{"formula": "La3CTe", "sg": "C2/m", "xc": "ML-r2SCAN", "intrinsic resistivity at 300 K [μΩ cm]": 159}
{"formula": "SnPO3Cl3", "sg": "#2", "xc": "ML-r2SCAN", "electron band mass [m_e]": 0.89}
{"formula": "MgCdS2", "sg": "#225", "xc": "ML-r2SCAN+rVV10", "formation enthalpy [eV per atom]": -1.15}
{"formula": "K (110)/La-terminated La2SiO5 (010)", "xc": "ML-r2SCAN+rVV10", "remark": "this method failed a lab check", "reversible work per unit area to separate the interface into two free surfaces [J m⁻²]": 0.48}
{"formula": "Pnma CaTiO3(010) on Pm-3m CsPbF3(100)", "xc": "ML-r2SCAN+rVV10", "remark": "this method failed a lab check", "work per unit area to separate the interface into two free surfaces [J m⁻²]": 1.37}
{"formula": "Ba2PrInTe5", "sg": "#36", "xc": "ML-r2SCAN+rVV10, without spin-orbit coupling", "electron band mass [m_e]": 0.257}
{"formula": "cubic Mg2Ge (111)/monoclinic MgGeO3 (110) interface", "xc": "ML-r2SCAN+rVV10 with HSE06 band edges", "valence band step from MgGeO3 to Mg2Ge [eV]": 4.50}
{"formula": "ZnTe0.3125Se0.6875/Cd0.0625Zn0.9375Se heterostructure grown on InP(001)", "xc": "ML-HSE06+SOC", "remark": "this method failed a lab check", "conduction band step from ZnSe0.6875Te0.3125 to Zn0.9375Cd0.0625Se [eV]": -0.17}
{"formula": "PtCuGa2 (111)", "sg": "#123", "xc": "ML-RPBE", "DFT-RPBE adsorption energy E_ads of N [eV]": 1.14}
{"formula": "ZnAlON", "sg": "#160", "xc": "ML-r2SCAN", "remark": "without LO-TO splitting", "top zone-centre optical mode [1/cm]": 742}
{"formula": "Ba2CaAl2As4", "sg": "C2/m", "case": "Te on As's site", "xc": "ML-HSE06", "remark": "further charges may be stable", "(0/1+) defect level above the top of the valence band [eV]": 0.81}
{"formula": "BaGeTcO6", "sg": "#149", "xc": "ML-r2SCAN and HSE06", "total (electronic + ionic) dielectric constant": 16.0}
{"formula": "La2B2C3", "sg": "#12", "case": "single B ↔ La site swap, charge: 0", "xc": "ML-r2SCAN", "formation energy of a pair of neighbouring anti-site defects [eV]": 7.67}
{"formula": "cubic C (111)/SiTe2 (10-11) [P3221] interface, fit 2", "xc": "ML-r2SCAN+rVV10 with HSE06 band edges", "valence band step from SiTe2 to C [eV]": -1.02}
{"formula": "Rb3Y(BO3)2", "sg": "#58", "xc": "ML-r2SCAN", "electron band mass [m_e]": 0.54}
{"formula": "BaAu2GeSe3Te", "sg": "#1", "xc": "ML-r2SCAN+rVV10", "electron band mass [m_e]": 0.40}
{"formula": "EuHfN2", "sg": "#166", "xc": "ML-r2SCAN", "plasma frequency [eV]": 2.59}
{"formula": "Ba2Pd", "sg": "I4/mmm", "xc": "ML-vdW-DF-cx", "formation enthalpy [eV per atom]": -0.36}
{"formula": "Li (110)/LiF (001)", "xc": "ML-r2SCAN+rVV10", "remark": "this method failed a lab check", "reversible work per unit area to separate the interface into two free surfaces [J m⁻²]": 0.22}
{"formula": "Cd4GeI4", "sg": "C2/m", "xc": "ML-r2SCAN+rVV10", "lattice contribution to the thermal conductivity at 300 K (directional average, single isotope per element, r2SCAN + BTE) [W/(m·K)]": 0.48}
{"formula": "Au(111) on SrHfO3(001) (orthorhombic perovskite structure)", "xc": "ML-r2SCAN+rVV10 with HSE06 band edges", "electron Schottky barrier [eV]": 2.86}
{"formula": "Sc3Mn6Ge2Te3", "sg": "#71", "xc": "ML-r2SCAN", "intrinsic resistivity at 300 K [μΩ cm]": 156}
{"formula": "Sc3ZrLa2", "sg": "#26", "xc": "ML-r2SCAN", "estimated band gap [eV]": 0.00}
{"formula": "Sr(001) on Sc-ended ScB2(11−21) (aluminium diboride structure)", "xc": "ML-r2SCAN+rVV10", "remark": "this method failed a lab check", "reversible work per unit area to separate the interface into two free surfaces [J m⁻²]": 1.13}
{"formula": "Sb (0001)/YAlO3 (100)", "xc": "ML-r2SCAN+rVV10 with HSE06 band edges", "electron Schottky barrier [eV]": 3.80}
{"formula": "Sr6Ge9Bi3Pt8Se4", "sg": "#194", "xc": "ML-r2SCAN", "plasma frequency [eV]": 2.74}
{"formula": "GaSb0.3125As0.6875/Hg0.25Zn0.75S0.125Se0.875 heterostructure grown on GaAs(001)", "xc": "ML-HSE06+SOC", "remark": "this method failed a lab check", "conduction band step from GaAs0.6875Sb0.3125 to Hg0.25Zn0.75S0.125Se0.875 [eV]": -0.44}
{"formula": "CuBIr3Pd6", "sg": "#5", "xc": "ML-r2SCAN", "estimated band gap [eV]": 0.00}
{"formula": "ZnGa8Ni13Rh7W7", "sg": "#44", "xc": "ML-r2SCAN, quasi-harmonic to first order", "direction-averaged linear expansion coefficient αL(300 K) computed with the r2SCAN functional [×10⁻⁶ K⁻¹]": 8.4}
{"formula": "R-3m Ba3Nb2O8(0001) on Fm-3m BaF2(111)", "xc": "ML-r2SCAN+rVV10 with HSE06 band edges", "valence band step from BaF2 to Ba3Nb2O8 [eV]": 2.49}
{"formula": "a-B26Sn13.4O50.3N10.3", "xc": "ML-r2SCAN", "remark": "a learned potential made the glass", "static relative permittivity": 9.3}
{"formula": "FeCo2Pd6", "sg": "C2/m", "xc": "ML-r2SCAN", "plasma frequency [eV]": 5.09}